Estimates, from a fitted model

# ML-estimated enthalpy of formation [eV/atom]; ML-estimated thermal expansion coefficient [10⁻⁶/K]; ML-estimated melting temperature [kelvin]; ML-estimated volume modulus [gigapascals]
cerium manganese phosphide Ce₂MnP₃ is -1.39, 13.5, 1776, 86
GeCl is -0.63, 35.1, 391, 11.7
lutetium oxide LuO₂ is -3.35, 8.5, 2381, 185
SrH₂Br₂O₇ is -0.84, 32.4, 657, 32.4
phosphorus trifluoride is -2.43, 35.9, 184, 5.1
PdGeSe₃ is -0.37, 11.3, 970, 26.1
Pr-Ga compound PrGa₄ is -0.52, 17.0, 1111, 75
Ba-Y compound BaY₂ is -0.01, 13.9, 1172, 22.5
NiH₆SO₇ is -1.24, 20.1, 672, 41.4
ordered Ga₀.₅Al₀.₅H₃ is 0.10, 14.0, 458, 22.3
Ni-Nb-Mn compound Ni₂NbMn is -0.23, 12.0, 1565, 167
Li₂MnI₂O₈ is -1.24, 22.5, 886, 47.9
NRb₄AlW₂O₈ is -2.25, 22.3, 1215, 39.7
Nb-Ni compound Nb₃Ni₂ is -0.18, 9.3, 1712, 210
platinum(II) bromide is -0.32, 24.2, 677, 18.6
ReZn₆Ti₉CsO₂₈ is -2.73, 7.7, 1569, 136